Output of a DFT surrogate (not simulated directly):

Within ML-r²SCAN, aluminum nickel phosphide (AlNiP) (P21/m) is found to have a reflectance (450 nm) of 45.7 %.

Al2VSiC (P4/mmm) was studied in ML-r²SCAN, where its reflectance (450 nm) equals 46.8 %.

Within ML-r²SCAN, Mg6Zr8Zn18Rh6N17 (P21/c) is found to have a reflectance (450 nm) of 40.9 %.

intermetallic WNi6Zn (P4/mmm) was studied in ML-r²SCAN, where its reflectance (450 nm) equals 63.9 %.

Sc4AsTe3 (Cmmm) was studied in ML-r²SCAN, where its reflectance (450 nm) equals 28.9 %.

Within ML-r²SCAN, YMg5Pt2 (Immm) is found to have a reflectance (450 nm) of 61.0 %.

Within ML-r²SCAN, Ta3Ti3Mn4NbCu (Amm2) is found to have a reflectance (450 nm) of 56.0 %.

intermetallic ScMg2Ni (P4mm) was studied in ML-r²SCAN, where its reflectance (450 nm) equals 55.0 %.

intermetallic Ca3Hg4Mn2 (P3m1) was studied in ML-r²SCAN, where its reflectance (450 nm) equals 57.3 %.

intermetallic Hf2Ir9Au (P4/mmm) was studied in ML-r²SCAN, where its reflectance (450 nm) equals 56.5 %.

Pd2IrPo2 (P4/mbm) was studied in ML-r²SCAN, where its reflectance (450 nm) equals 54.5 %.

MgTa5Pd6 (Immm) was studied in ML-r²SCAN, where its reflectance (450 nm) equals 50.6 %.

Within ML-r²SCAN, intermetallic HfZnGaNi (Pmmm) is found to have a reflectance (450 nm) of 47.2 %.

Within ML-r²SCAN, Y3MnCu12Pd6Pt2 (P4/mmm) is found to have a reflectance (450 nm) of 54.4 %.

Within ML-r²SCAN, Ba2Pd3AuAl4 (Pmm2) is found to have a reflectance (450 nm) of 52.2 %.

Within ML-r²SCAN, ScGa2Hf (P4mm) is found to have a reflectance (450 nm) of 49.1 %.